Machine-learning estimates, not calculations

| Compound | Symmetry | System | Method | Remark | Result |
|---|---|---|---|---|---|
| ferroelectric orthorhombic HfO₂ | - | Lu on the Hf site paired with La on the Hf site | ML-estimated hybrid DFT (HSE06) | shallow levels aren't counted | (0/1+) charge transition level above the VBM 0.65 eV |
| alpha-quartz SiO₂ | - | interstitial vanadium atom paired with As on the Si site | surrogate hybrid DFT (HSE06) | shallow levels aren't counted | (2+/3+) charge transition level above the VBM 1.49 eV |
| cubic Sc₂O₃ | Ia3̄ | interstitial H atom paired with Ta on the Sc site | ML-estimated hybrid DFT (HSE06) | shallow levels aren't counted | (2-/1-) charge transition level above the VBM 5.65 eV |
| bixbyite In₂O₃ | Ia3̄ | Zr on the In site paired with Ca on the In site | estimated hybrid DFT (HSE06) | shallow levels aren't counted | (0/1+) charge transition level above the VBM 0.32 eV |
| CaF₂ | Fm3̄m | interstitial Na atom paired with S on the F site | ML-predicted hybrid DFT (HSE06) | shallow levels aren't counted | (1+/2+) charge transition level above the VBM 3.29 eV |
| ZrSiO₄ | I4₁/amd | Re on the Si site paired with Ge on the Si site | ML-estimated hybrid DFT (HSE06) | shallow levels aren't counted | (3-/2-) charge transition level above the VBM 5.93 eV |
| 2H-MoS2 | P63/mmc | Ca on Mo's site next to a vacancy of Mo | ML-predicted hybrid DFT (HSE06) | shallow levels aren't counted | acceptor ionization energy (1-/0) 0.36 eV |
| α-Al₂O₃ | - | interstitial Cu atom paired with Ti on the Al site | ML-predicted hybrid DFT (HSE06) | shallow levels aren't counted | (1+/2+) charge transition level above the VBM 3.56 eV |
| GaN | - | S on the N site paired with Mn on the Ga site | ML-estimated hybrid DFT (HSE06) | shallow levels aren't counted | (1+/2+) charge transition level above the VBM 0.26 eV |
| ZnTe | F-43m | interstitial Mn next to interstitial Mn | surrogate hybrid DFT (HSE06) | shallow levels aren't counted | (0/1+) charge transition level above the VBM 1.47 eV |
| 4H-SiC | - | Sc on the Si site paired with Ca on the Si site | ML-predicted hybrid DFT (HSE06) | shallow levels aren't counted | (2-/1-) charge transition level above the VBM 1.34 eV |
| MgO | - | interstitial N atom paired with an interstitial H atom | estimated hybrid DFT (HSE06) | shallow levels aren't counted | (0/1+) charge transition level above the VBM 1.83 eV |